Neural-network predictions for real and hypothetical materials (not calculations)

[ML-r²SCAN+D3] non-crystalline Te61As27Sb12 (remark: a learned potential made the glass): formation energy per atom = 0.1 eV/atom
[ML-r²SCAN+rVV10] amorphous Al55Ni23Zr22 oxide (remark: a learned potential made the glass): formation energy per atom = -3.1 eV/atom
[ML-r²SCAN+rVV10 with HSE06 band edges] LaSn3(110) [Pm-3m] on a PdS2(001) [Pbca] substrate (remark: this method failed a lab check): electron injection barrier = 0.2 eV
[ML-r2SCAN] Ta3Al/a-ZrO2, interfacial oxygen 4.5 nm⁻² (remark: a learned potential made the glass): work of adhesion Wad for rigid separation = 3.3 J m-2
[ML-r²SCAN+U] PtNi4O8 (R-3m, rhombohedral): mh* = 2.2 m0
[ML-r²SCAN with hybrid band edges] amorphous Zr0.6Ti0.4O2 on monolayer MoSe2 (remark: a learned potential made the glass; this method failed a lab check): conduction-band offset ΔEc (Zr0.6Ti0.4O2 relative to MoSe2) = 0.7 eV
[ML-r2SCAN] W5Si3 on GaN(000-1): interfacial energy γ = 1.9 J m-2
[ML-r²SCAN with HSE06 band edges] Hf2Cu/diamond(111) stack (remark: this method failed a lab check): electron injection barrier = 4.1 eV